According to ML-HSE06, SmOF (space group P4/nmm) has an electronic dielectric constant of 3.24. At the ML model of a learned potential level, amorphous Sc52Si40La8 oxide shows a mass density ρm of 3.48 g cm⁻³. According to ML-r2SCAN, amorphous 60La2O3-13.9Sc2O3-26.1SiO2 (mol%) (remark: a learned potential made the glass) has a predicted bandgap with tail states of 4.06 eV. At the ML-r2SCAN+rVV10 with HSE06 band edges level, the LiYF4(112) (scheelite structure)/Ga(010) interface shows an Ec − EF at the interface of 4.12 eV. According to ML-r2SCAN, ordered Ba1.75Sr0.25Pr2Te2O3 (space group P3_121) (remark: without LO-TO splitting) has a highest phonon wavenumber at q = 0 (without LO–TO splitting) of 513 cm^-1. According to ML-r2SCAN+U, the barium zinc uranium oxide Ba2ZnUO6 (space group Fm-3m) has a heat of formation of -3.05 eV/atom. At the ML-r2SCAN level, a-Si0.6La0.4O1.137N0.442 (remark: a learned potential made the glass) shows a ΔE_form of -2.72 eV/atom. At the ML-r2SCAN+rVV10 level, amorphous Ga31Si28In26Zn15 oxide (remark: a learned potential made the glass) shows a material density of 4.81 g cm⁻³. According to an ML model of the study of a defect (r2SCAN+rVV10, against HSE06's band edges), Pt on Ge's site in RaBaGe (space group F-43m) (remark: further charges may be stable) has an energy of formation of the defect with the Fermi energy at the gap centre, in the growth limit that favours it of 0.73 eV. At the ML-r2SCAN level, a-Zr0.47Lu0.28Hf0.25O0.762N0.732 (remark: a learned potential made the glass) shows a static dielectric constant ε0 of 24.9. At the ML-r2SCAN level, the zirconium scandium titanium nitride Zr6ScTi3N13 (space group Pbca) shows a hole effective mass mp* of 0.84 m_e. At the ML-HSE06 + SOC level, the interface of In0.8125Al0.1875As0.625P0.375 with In0.8125Al0.1875As0.25P0.75 grown on InP(110) (remark: this method failed a lab check) shows a valence band discontinuity ΔEv (positive if higher in In0.8125Al0.1875As0.625P0.375) of 0.21 eV. According to ML-GW (G0W0 from r2SCAN), Mg2GaPN4 (space group Pmn21) has a predicted Eg of 4.58 eV. At the ML-HSE06 level, the lanthanum aluminum copper antimonide LaAlCuSb2 (space group P4/nmm) shows a predicted Eg of 0.00 eV. At the ML-r2SCAN+rVV10 level, the rubidium gallium bromide Rb4GaBr5 (space group C2/m) shows a hole effective mass mp* of 5.4 m_e. At the ML-r2SCAN level, the strontium scandium magnesium nitride Sr2ScMgN3 (space group Cm) shows a heat of formation of -1.12 eV/atom. According to ML-r2SCAN+rVV10, N22H16O2 (space group Pc) has a predicted Eg of 3.39 eV. At the ML-PBEsol+U level, MnGeF4 (space group C2/c) (remark: without LO-TO splitting) shows a highest phonon wavenumber at q = 0 (without LO–TO splitting) of 481 cm^-1. According to ML-r2SCAN, SrTi2GeO7 (space group P4_2nm) has an εs of 29.0. According to ML-r2SCAN+rVV10, a SnCrSb2S6(0 0 1) slab (space group C2) has an ionization potential of 5.22 eV. At the ML-r2SCAN level, the (10-110) surface of yttrium zirconium phosphide Y3ZrP4 (space group R-3m) shows a work function of 3.58 eV. At the ML-r2SCAN level, Pd deposited on AlGaN2(000-1) shows an interfacial energy of 0.59 J m-2. According to ML-r2SCAN, the sodium iridium cobalt arsenide Na7Ir4Co4As8 (space group Pmm2) has a shear modulus of 28.8 GPa. According to ML-r2SCAN, Zn2GaSe2N (space group Cmc2_1) has an effective mass of electrons of 0.139 m_e. According to ML-r2SCAN+rVV10 with HSE06 band edges, Pb(111) on SiO2(0001) (quartz structure) has an Ec − EF at the interface of 1.85 eV. At the ML-r2SCAN level, Ti3Be on amorphous Al2O3 (remark: a learned potential made the glass) shows an unrelaxed W_sep of 3.88 J m-2. According to ML-r2SCAN, the titanium cadmium boride Ti5CdB8 (space group P-6m2) (remark: without LO-TO splitting) has a highest phonon wavenumber at q = 0 (without LO–TO splitting) of 848 cm^-1. At the ML-r2SCAN+rVV10 level, the (010) surface of Li2CaSnSe4 (space group Pmn21) shows a surface formation energy of 0.33 J m-2. According to ML-r2SCAN+rVV10, amorphous 34.2Ga2O3-52.3HfO2-13.4SnO2 (mol%) (remark: a learned potential made the glass) has a material density of 7.17 g cm⁻³. According to ML-r2SCAN+rVV10 with HSE06 band edges, Au(100) (Fm-3m) on CdSe(10-10) (P6_3mc) (remark: this method failed a lab check) has an Ec − EF at the interface of 0.34 eV. According to ML-RPBE, the (10-10) surface of manganese sulfide Mn3S4 (space group P6_3/m) has an Ead of O using RPBE of 0.74 eV. According to ML-r2SCAN+rVV10 with HSE06 band edges, Ge vacancy in YAgGe2S6 (space group C2/c) (in the growth that favours it most) (remark: further charges may be stable) has a defect formation energy with EF halfway between the VBM and CBM of 1.48 eV.